At the ML-r2SCAN level, Ga₃Si₃GePt₂ [C2/c, no. 15] shows a ΔEf of -0.28 eV per atom.

According to ML-r²SCAN+rVV10, Ni2CuC2 [R-3m] has a ΔEf of 0.21 eV per atom.

At the ML-r2SCAN level, Mg₁₇ZrZnInGa₁₂ [Pm, no. 6] shows a ΔEf of -0.13 eV per atom.

According to ML-r2SCAN, MgPd₆Zn₅ [Cmmm, no. 65] has a ΔEf of -0.63 eV per atom.

According to ML-r2SCAN, NaPd₂Zn [I4/mmm, no. 139] has a ΔEf of -0.28 eV per atom.

According to ML-r²SCAN+rVV10, LaBiPdSe₅ [Pmmn, no. 59] has a ΔEf of -0.93 eV per atom.

According to ML-r2SCAN, Hf₇Te₂₁W₄C₃₂ [Cmcm, no. 63] has a ΔEf of -0.15 eV per atom.

At the ML-r2SCAN level, La₂Cu₃Ga₅ [P-4m2, no. 115] shows a ΔEf of -0.53 eV per atom.

At the ML-r²SCAN+rVV10 level, C₈H₁₄N₄NiO₈ [C2/c, no. 15] shows a ΔEf of -0.62 eV per atom.

At the ML-r2SCAN level, FeSi2AsO8 [Immm] shows a ΔEf of -2.17 eV per atom.

At the ML-r2SCAN level, AgHg₂GaS₄ [I-42m, no. 121] shows a ΔEf of -0.42 eV per atom.

According to ML-r²SCAN+rVV10, Sr4MgSc2Al2Te12 [P21/c] has a ΔEf of -1.32 eV per atom.